ML estimates for possibly hypothetical materials (not simulated directly).

ML-r2SCAN predicts that YMgLa (Pmmn) has a hyperbolic spectral bandwidth Δ(ħω) of 0.000 eV.
ML-r2SCAN gives tetragonal SnCu4Pr2P4 (P42mc, no. 105) a hyperbolic spectral bandwidth Δ(ħω) of 0.000 eV.
ML-r2SCAN predicts that Sc4SbAs2Se (P2/m) has a hyperbolic spectral bandwidth Δ(ħω) of 0.000 eV.
ML-r2SCAN gives orthorhombic Cs2Gd2Si2PtRh (Fmmm, no. 69) a hyperbolic spectral bandwidth Δ(ħω) of 0.100 eV.
ML-r2SCAN predicts that hexagonal In3Au2PdY3 (P-62m, no. 189) has a hyperbolic spectral bandwidth Δ(ħω) of 0.176 eV.
ML-r2SCAN gives Ca4InMg3 (Pmm2) a hyperbolic spectral bandwidth Δ(ħω) of 0.000 eV.
ML-r2SCAN gives tetragonal Au7Ir4In4Y11 (P-4, no. 81) a hyperbolic spectral bandwidth Δ(ħω) of 0.000 eV.
ML-r2SCAN predicts that tetragonal GaCoSc2N (P4/mmm, no. 123) has a hyperbolic spectral bandwidth Δ(ħω) of 0.000 eV.
ML-r2SCAN predicts that tetragonal Cu3Pt4Sr2Sb (P-4m2, no. 115) has a hyperbolic spectral bandwidth Δ(ħω) of 0.000 eV.
ML-r2SCAN predicts that tetragonal ZnCa2V (I4/mmm, no. 139) has a hyperbolic spectral bandwidth Δ(ħω) of 0.000 eV.
ML-r2SCAN predicts that hexagonal Pt5Y (P6/mmm, no. 191) has a hyperbolic spectral bandwidth Δ(ħω) of 0.000 eV.
ML-r2SCAN gives rhombohedral Se4NiMn2Ag (R-3m, no. 166) a hyperbolic spectral bandwidth Δ(ħω) of 0.000 eV.
ML-r2SCAN gives Sc3Pd2Al (P4/mmm) a hyperbolic spectral bandwidth Δ(ħω) of 0.000 eV.
ML-r2SCAN gives tetragonal InIr2Y2Si (P4mm, no. 99) a hyperbolic spectral bandwidth Δ(ħω) of 0.000 eV.
ML-r2SCAN gives orthorhombic AlY14As (Immm, no. 71) a hyperbolic spectral bandwidth Δ(ħω) of 0.000 eV.
ML-r2SCAN predicts that tetragonal Al2PdRhLa (P4/nmm, no. 129) has a hyperbolic spectral bandwidth Δ(ħω) of 0.000 eV.
ML-r2SCAN predicts that rhombohedral Ti4C3 (R-3m, no. 166) has a hyperbolic spectral bandwidth Δ(ħω) of 0.000 eV.
ML-r2SCAN gives Ba4GaAl3 (I-4m2) a hyperbolic spectral bandwidth Δ(ħω) of 0.000 eV.
ML-r2SCAN predicts that hexagonal AgPdBa2P2 (P-6m2, no. 187) has a hyperbolic spectral bandwidth Δ(ħω) of 0.428 eV.
ML-r2SCAN gives Y4MoC4 (I4/m) a hyperbolic spectral bandwidth Δ(ħω) of 0.000 eV.
ML-r2SCAN predicts that tetragonal In3AgBa2Ge4 (I41/a, no. 88) has a hyperbolic spectral bandwidth Δ(ħω) of 0.166 eV.
ML-r2SCAN gives trigonal Ga2Cu4Ta2Sr3 (P-3m1, no. 164) a hyperbolic spectral bandwidth Δ(ħω) of 0.000 eV.
ML-r2SCAN predicts that tetragonal BeNi9Co2 (P4/mmm, no. 123) has a hyperbolic spectral bandwidth Δ(ħω) of 0.000 eV.
ML-r2SCAN predicts that Sr6Co2Ag (Immm) has a hyperbolic spectral bandwidth Δ(ħω) of 0.000 eV.
ML-r2SCAN predicts that orthorhombic ZnSr2Si3 (Fmmm, no. 69) has a hyperbolic spectral bandwidth Δ(ħω) of 0.000 eV.
ML-r2SCAN gives orthorhombic Mn4SiNi8As5P (Pmma, no. 51) a hyperbolic spectral bandwidth Δ(ħω) of 0.000 eV.
ML-r2SCAN gives monoclinic Au5Rh9In2Mg3Sr10 (Pm, no. 6) a hyperbolic spectral bandwidth Δ(ħω) of 0.000 eV.
ML-r²SCAN+rVV10 gives ScSb2P (Pm) a hyperbolic spectral bandwidth Δ(ħω) of 0.000 eV.
ML-r2SCAN predicts that monoclinic PdGa8Ge2 (C2/m, no. 12) has a hyperbolic spectral bandwidth Δ(ħω) of 0.000 eV.
ML-r2SCAN predicts that rhombohedral SnCo8Sc3 (R3m, no. 160) has a hyperbolic spectral bandwidth Δ(ħω) of 0.000 eV.
ML-r2SCAN predicts that tetragonal CuTiSb2 (P4/nmm, no. 129) has a hyperbolic spectral bandwidth Δ(ħω) of 0.000 eV.
ML-r2SCAN gives tetragonal AlCuZr4 (I422, no. 97) a hyperbolic spectral bandwidth Δ(ħω) of 0.000 eV.